Within ML-r²SCAN+rVV10, a single V ↔ Cu site swap in V-Cu-Bi compound VCu₂Bi (space group P4/mmm) (charge: 0) is found to have an energy to exchange two nearby atoms of 1.06 eV.
Within ML-r²SCAN+rVV10 with HSE06 band edges, a Zr(0001) contact to 1L PtSe₂ (remark: this method failed a lab check) is found to have an electron barrier of 1.33 eV.
The (100) surface of Au-Zn-In compound Au₉ZnIn₂ (space group P-1) was studied in ML-r²SCAN, where its work function equals 4.72 eV.
Within ML-r²SCAN+rVV10, amorphous Si-Mg-La-Al-O-N (cation ratio Si:Mg:La:Al = 60:20:13:7, N/(N+O) = 0.2) (remark: a learned potential made the glass) is found to have a formation energy of -2.71 eV/atom.
NaCl-type NaI(100) deposited on cubic SrO(100) was studied in ML-r²SCAN+rVV10 with HSE06 band edges, where its valence offset (film less substrate) equals -0.40 eV.
Within ML-HSE06, ordered Zn₀.₇₅Cd₀.₂₅O (space group Cmmm) is found to have an electronic permittivity of 4.61.
Within ML-r²SCAN+rVV10 with HSE06 band edges, MAX-phase V₂GaC(0001) deposited on ferroelectric orthorhombic HfO₂(100) (remark: this method failed a lab check) is found to have an electron barrier of 1.49 eV.
Within ML-r²SCAN, a neutral Hf vacancy in Hf3N4 (space group Pnma) (Hf-rich) is found to have a formation energy of 9.62 eV.
Within ML-r²SCAN with HSE06 band edges, the 4H-SiC(0001)/LuB₂ interface (remark: this method failed a lab check) is found to have an electron barrier of 1.31 eV.
The (10-12) surface of Y₂Hf₃N₄ (yttrium hafnium nitride) (space group P-3m1) was studied in ML-r²SCAN, where its surface energy equals 1.57 J/m².
Within ML-r²SCAN+U and HSE06, BaCd₃Sn₄Pd₄F₂₄ (space group P-31c) is found to have a static dielectric constant of 10.5.
BiSnBS4 (space group P21) was studied in ML-G0W0 with spin-orbit coupling, where its predicted band gap equals 2.25 eV.
BaCaScPtN (space group I4/mcm) was studied in ML-r²SCAN, quasi-harmonic to first order, where its mean linear thermal expansion at 300 K by r2SCAN equals 12.4 10⁻⁶/K.
Within ML-r²SCAN+rVV10, monolayer BiOBr on Cd(10-10) is found to have a unrelaxed work of separation of 0.28 J/m².
Within ML-r²SCAN, amorphous SiAlYOx (Si:Al:Y = 49:38:13) (remark: a learned potential made the glass) is found to have a predicted gap with tail states of 4.59 eV.
A Nb-site vacancy (V_Nb) in Cs₅Nb₂Se₄Cl₉ (space group Immm) was studied in ML-r²SCAN+rVV10 with HSE06 band edges (remark: further charges may be stable), where its transition level above valence band (0/-1) equals 0.68 eV.